Q: What does ML-r2SCAN meta-GGA give for O in the Au matrix (T = 500 K)?
A: The grain boundary segregation free energy is -0.39 eV.

Q: What does ML-r2SCAN meta-GGA give for O in the Mo matrix (T = 400 K)?
A: The grain boundary segregation free energy is -2.66 eV.

Q: What does ML-r2SCAN meta-GGA give for S in the Al matrix (T = 500 K)?
A: The grain boundary segregation free energy is -1.07 eV.

Task: estimate the ML-r2SCAN meta-GGA result for Re in the Al matrix (T = 450 K).
Answer: grain boundary segregation free energy -0.30 eV

Q: What does ML-r2SCAN meta-GGA give for Ca in the Al matrix (T = 800 K)?
A: The grain boundary segregation free energy is -1.06 eV.

Task: estimate the ML-r2SCAN meta-GGA result for Te in Ti at 700 K.
Answer: grain boundary segregation free energy -0.44 eV

Q: What does ML-r2SCAN meta-GGA give for Cl in the Al matrix (T = 500 K)?
A: The grain boundary segregation free energy is -1.42 eV.

Task: estimate the ML-r2SCAN meta-GGA result for Tl in the W matrix (T = 750 K).
Answer: grain boundary segregation free energy -1.86 eV

Task: estimate the ML-r2SCAN meta-GGA result for Pt in the Co matrix (T = 850 K).
Answer: grain boundary segregation free energy -0.30 eV

Task: estimate the ML-r2SCAN meta-GGA result for Y in the Rh matrix (T = 850 K).
Answer: grain boundary segregation free energy -1.16 eV

Task: estimate the ML-r2SCAN meta-GGA result for Mn in the Ti matrix (T = 800 K).
Answer: grain boundary segregation free energy -0.17 eV

Q: What does ML-r2SCAN meta-GGA give for Fe in the Mo matrix (T = 500 K)?
A: The grain boundary segregation free energy is -0.65 eV.

Task: estimate the ML-r2SCAN meta-GGA result for Sn in the Al matrix (T = 850 K).
Answer: grain boundary segregation free energy -0.65 eV

Q: What does ML-r2SCAN meta-GGA give for C in the Mo matrix (T = 800 K)?
A: The grain boundary segregation free energy is -2.22 eV.

Q: What does ML-r2SCAN meta-GGA give for Co in the Ti matrix (T = 450 K)?
A: The grain boundary segregation free energy is -0.66 eV.

Q: What does ML-r2SCAN meta-GGA give for As in the Ir matrix (T = 900 K)?
A: The grain boundary segregation free energy is -1.08 eV.